A Na-on-Zn antisite defect in monoclinic NaZnPS4 in P21/c was studied in ML-DFT-HSE06 (remark: further charges may be stable), where its transition level ε(−/0) measured from the VBM equals 0.52 eV.
Within ML-PBEsol+U, KBaSbO4 in Pnma is found to have a static dielectric constant ε0 of 11.6.
Within ML-r2SCAN+rVV10, an orthorhombic ScTl2InTe4(001) slab in Pmmn is found to have an IP of 4.44 eV.
a film of I-42d magnesium germanium arsenide (110) on I41md niobium phosphide (001) was studied in ML-r2SCAN+rVV10 (remark: this method failed a lab check), where its work of interfacial separation equals 2.82 J/m^2.
Within ML-r2SCAN with hybrid band edges, amorphous Ti0.7Si0.3O1.71N0.19/4H-SiC (remark: a learned potential made the glass; this method failed a lab check) is found to have a conduction band offset (Ti0.7Si0.3O1.71N0.19 minus 4H-SiC) of 0.01 eV.
Within ML-r2SCAN+rVV10, monoclinic Cs3Sr2US6 in C2/m is found to have a bulk modulus K of 35.7 GPa.
Within ML-DFT-HSE06, orthorhombic Ge11S14 in Amm2 is found to have a predicted band-gap energy of 1.58 eV.
The (001) surface of Si5Ge35Sb24 in P21/c was studied in ML-DFT-r2SCAN, where its surface energy σ equals 0.35 J/m^2.
Within ML-r2SCANh, BaPbGe2O6 in R3m is found to have an electronic contribution to the dielectric constant of 4.17.
Within ML-HSE06 with spin-orbit coupling where it matters, over all directions, triclinic Be2SnWN4 in P-1 is found to have an electron effective mass of 0.62 m₀.
Within ML-r2SCAN+rVV10, a film of Pm-3m scandium trialuminide (111) on P3121 gallium phosphate (0001) (remark: this method failed a lab check) is found to have a work of interfacial separation of 2.02 J/m^2.
Within ML-r2SCAN with HSE06's shift, hafnium aluminum zirconium oxide glass (Hf0.58Al0.28Zr0.14O1.86) (remark: a learned potential made the glass; this method failed a lab check) is found to have a predicted Tauc gap energy ET of 5.45 eV.
cubic FIr2 in Fd-3m was studied in ML-DFT-r2SCAN, where its average linear thermal expansivity at T = 300 K equals 9.7 10⁻⁶/K.
Within ML-DFT-r2SCAN, a triclinic Th2La2Hf5P10(010) slab in P-1 is found to have a workfunction of 3.57 eV.
monoclinic NiBSb2 in P2/m was studied in ML-r2SCAN+rVV10, where its E_form equals -0.01 eV atom⁻¹.
orthorhombic PSBr in Pnma was studied in ML-DFT-HSE06, where its electronic contribution to the dielectric constant equals 5.61.